A fitted model's guesses (not calculations).

When RuSe (space group P2_13) is calculated with ML-HSE06 hybrid DFT, the predicted energy gap is 0.61 eV.
We ran ML-HSE06 hybrid DFT on NbO20Sb4V3 (space group P2) and found that its predicted energy gap is 3.11 eV.
When BaRu(AsO4)2 (space group P-3) is calculated with ML-GW (G0W0@r²SCAN), the predicted energy gap is 1.88 eV.
When PrScHgGe2O8 (space group Cm) is calculated with ML-HSE06 hybrid DFT (remark: 4f levels left out), the predicted energy gap is 3.78 eV.
We ran ML-DD-r²SCANH with spin-orbit coupling on Ag2FO (space group P2_1/c) and found that its predicted energy gap is 1.11 eV.
We ran ML-HSEsol on Cu7Zn8BeSe8S8 (space group Cm) and found that its predicted energy gap is 0.00 eV.
When C3Li5N7W3 (space group P-4m2) is calculated with ML-HSE06 hybrid DFT, the predicted energy gap is 0.59 eV.
We ran ML-DD-r²SCANH with spin-orbit coupling on BrNNa2O2 (space group Pbca) and found that its predicted energy gap is 7.25 eV.
We ran ML-HSE06 hybrid DFT on Mg2Be2Te3S (space group C2) and found that its predicted energy gap is 3.02 eV.
We ran ML-HSE06 hybrid DFT on C15H6FeN7S (space group Pmn21) and found that its predicted energy gap is 2.10 eV.
When Ag2S2SeZr (space group C2/m) is calculated with ML-G0W0 with spin-orbit coupling, the predicted energy gap is 1.67 eV.
When Na2S2Sn (space group R-3m) is calculated with ML-HSE06 hybrid DFT, the predicted energy gap is 1.86 eV.